amorphous Ga0.44Te0.51Se0.05 / ML-r2SCAN+D3 (remark: a learned potential made the glass) / form. energy -0.34 eV/atom